Neural-network predictions for known or invented materials (not calculations)

Within ML-r2SCAN, tetragonal BaAl3Si (space group I4mm) is found to have a bulk modulus K of 58 GPa. tetragonal Ba3Ag2 (space group P4/mmm) was studied in ML-r2SCAN, where its bulk modulus K equals 18 GPa. cubic Fe2GaGe (space group Fm-3m) was studied in ML-r2SCAN, where its bulk modulus K equals 128 GPa. tetragonal BaSrZn4Te3O3 (space group I4_1/amd) was studied in ML-r2SCAN+U, where its bulk modulus K equals 56 GPa. tetragonal Ba2AsSe (space group I4_1/amd) was studied in ML-r2SCAN, where its bulk modulus K equals 34 GPa. Within ML-r2SCAN+rVV10, orthorhombic LaAgPt4 (space group Cmcm) is found to have a bulk modulus K of 170 GPa. Within ML-r2SCAN, monoclinic Sr2PtZnN (space group P2_1/m) is found to have a bulk modulus K of 57 GPa. tetragonal Rb2Sc2F5 (space group P4/mmm) was studied in ML-r2SCAN+rVV10, where its bulk modulus K equals 54 GPa. Within ML-r2SCAN+rVV10, LiReSn2Pd4 (space group P-4m2) is found to have a bulk modulus K of 156 GPa. monoclinic Zn7Hg4Te7Se2S2 (space group Cc) was studied in ML-r2SCAN+rVV10, where its bulk modulus K equals 53 GPa. orthorhombic YbNiSi2 (space group Cmcm) was studied in ML-r2SCAN, where its bulk modulus K equals 114 GPa. triclinic C9H4ClErN2O8 (space group P-1) was studied in ML-r2SCAN+rVV10, where its bulk modulus K equals 29 GPa. monoclinic AlIn2Ga2AgPt (space group P2) was studied in ML-r2SCAN, where its bulk modulus K equals 87 GPa. monoclinic GaS2 (space group P2_1/c) was studied in ML-r2SCAN+rVV10, where its bulk modulus K equals 23 GPa. BaMgFe4O7 (space group Cc) was studied in ML-r2SCAN+U, where its bulk modulus K equals 105 GPa. KIr2HgPb5 (space group I4/mcm) was studied in ML-r2SCAN, where its bulk modulus K equals 42 GPa. Within ML-r2SCAN, tetragonal Ca3Ru6S4O2 (space group I4/mmm) is found to have a bulk modulus K of 125 GPa. Within ML-r2SCAN, orthorhombic LaAg5Al2 (space group Immm) is found to have a bulk modulus K of 83 GPa. Within ML-r2SCAN+D4, Pb2O (space group P21/m) is found to have a bulk modulus K of 25 GPa. hexagonal Zr4Ta2Ti3Rh11 (space group P6_3/mmc) was studied in ML-r2SCAN, where its bulk modulus K equals 207 GPa. tetragonal RaLa8Ni3Au4N4 (space group P4/mmm) was studied in ML-r2SCAN, where its bulk modulus K equals 82 GPa. trigonal La2RuIr3 (space group P-3m1) was studied in ML-r2SCAN+rVV10, where its bulk modulus K equals 177 GPa. tetragonal Y4MgN5 (space group I4/mmm) was studied in ML-r2SCAN, where its bulk modulus K equals 155 GPa. Within ML-r2SCAN, Zr2Ta2Nb (space group P-6m2) is found to have a bulk modulus K of 137 GPa.